Output of a DFT surrogate for materials that may not exist:

With ML-HSE06, we obtain for amorphous Sr43Ge41Y16 oxide (remark: a learned potential made the glass) a predicted E_gap (incl. tail states) of 4.75 eV.

With ML-r2SCAN, we obtain for a-Al0.6Si0.38Ti0.02O1.7 (remark: a learned potential made the glass) a predicted E_gap (incl. tail states) of 3.61 eV.